Surrogate-model predictions

2H-MoS2, Al_Mo–Ag_Mo pair / ML-predicted HSE06 / binding energy (positive if they attract) (Ag_Mo(0) + Al_Mo(-1) → Ag_Mo–Al_Mo(-1)): 0.66 eV
α-Al2O3, Mg_Al–As_O pair / estimated HSE06 / binding energy (positive if they attract) (between neutral defects): 2.6 eV
hexagonal GaN, Ti_Ga–Be_Ga pair / ML-predicted HSE06 / binding energy (positive if they attract) (between neutral defects): 3.04 eV
cubic BN, Ni_i–Si_B pair / surrogate HSE06 / binding energy (positive if they attract) (Si_B(+1) + Ni_i(-2) → Si_B–Ni_i(-1)): 2.93 eV
baddeleyite-type HfO2, Cu_i–Te_O pair / ML-predicted HSE06 / binding energy (positive if they attract) (Te_O(+6) + Cu_i(+2) → Te_O–Cu_i(+8)): -2.08 eV
cuprite (Cu2O), N_i–P_Cu pair / surrogate HSE06 / binding energy (positive if they attract) (between neutral defects): 1.64 eV
alpha-SnO, Si_O–Ba_Sn pair / ML-estimated HSE06 / binding energy (positive if they attract) (Ba_Sn(0) + Si_O(0) + h⁺ → Ba_Sn–Si_O(+1)): 0.55 eV
beta-Si3N4, Ge_Si–Be_Si pair / ML-HSE06 / binding energy (positive if they attract) (Fermi level at mid-gap): 0.02 eV
diamond cubic Si, Si_i–Cr_i pair / ML-HSE06 / binding energy (positive if they attract) (Cr_i(+1) + Si_i(-1) → Cr_i–Si_i(0)): 2.24 eV
CuAu-I ordered InGaAs2, Mg_Ga–Mg_Ga pair, atomically ordered alloy / ML-predicted HSE06 / binding energy (positive if they attract) (Mg_Ga(-1) + Mg_Ga(-1) → Mg_Ga–Mg_Ga(-2)): -0.32 eV
cubic CeO2, Te_O–Mg_Ce pair / ML-estimated HSE06 / binding energy (positive if they attract) (Mg_Ce(0) + Te_O(+6) → Mg_Ce–Te_O(+6)): 3.35 eV
zinc-blende GaAs (F-43m), Fe_Ga–B_Ga pair / ML-HSE06 / binding energy (positive if they attract) (B_Ga(0) + Fe_Ga(0) → B_Ga–Fe_Ga(0)): 0.02 eV